Estimates, from a fitted model

For each compound: ML-estimated stiffness coefficient C44 [GPa]; ML-estimated Debye θ [K]; ML-estimated coefficient of linear thermal expansion [ppm/K]; ML-estimated melting point [kelvin]; ML-estimated average volume per atom [Å³/atom]
Ga2Pd5Zr: 69, 280, 13.4, 1500, 15.25
Rb3NiGe2Cl9: 7.6, 180, 31.2, 650, 27.9
CeTiV: 20.3, 200, 8.9, 1200, 21.1
Ba0.03Sr0.97Bi3: 19.3, 120, 20.1, 880, 32.0
Sn0.76Mn0.24: 28.6, 230, 19.9, 780, 22.1
MoO16Si3Tl2Zn6: 33.0, 350, 7.7, 1300, 13.92
Ag0.99Au0.01: 47.3, 220, 19.1, 1200, 17.05
NbTe10Zr3: 16.8, 180, 13.2, 1500, 29.0
H2O2Sr: 12.0, 340, 14.1, 1000, 11.96
P4/mmm Mn0.8Zn3.2: 62, 330, 20.1, 970, 14.84
Hf0.89Y0.11O1.909: 72, 460, 7.7, 2500, 11.66
Rb0.4Cs0.6MnF3: 26.7, 330, 19.1, 1200, 16.46
Cr2O8Zr: 33.9, 370, 7.4, 1200, 14.56
W2C3O12: 20.8, 310, 18.7, 870, 13.04
La0.1Ca0.9: 13.8, 220, 20.9, 990, 43.2
Mg12Tm: 23.4, 360, 21.9, 900, 23.8
CoCrPd: 112, 390, 13.3, 1500, 12.99
YbMn4Si6Al9: 80, 560, 12.5, 1400, 14.80
Pr2S7Ti2: 39.2, 320, 15.2, 1500, 20.8
AlCu2Mo (Fm-3m, No. 225): 117, 370, 11.8, 1500, 13.39
Zr0.6Sn0.4W2S8: 13.7, 200, 8.8, 1100, 26.4
CsAl0.57W1.43O6: 24.9, 280, 12.3, 1300, 16.80
Ni3ZnO4: 91, 550, 11.5, 2000, 9.37
Fe1.52Sb0.48O4: 93, 580, 7.7, 1600, 10.53
Ho2I2Sn: 12.4, 160, 19.2, 1400, 34.9
Si2SnTe5: 15.9, 150, 14.3, 810, 31.3
Rb2AgBiCl6: 7.9, 160, 24.1, 760, 30.5
CuP (F-43m, No. 216): 47.2, 330, 12.0, 1000, 15.36
Ti0.3Fe2.7: 107, 430, 11.2, 1600, 12.22
Mg0.729Mn1.701Fe0.47Ca0.12Al1.98Si3O12: 96, 750, 5.5, 1700, 9.89
CuSF8: 7.2, 210, 23.5, 350, 13.62
Pb0.05Al0.95: 32.8, 390, 19.9, 870, 17.49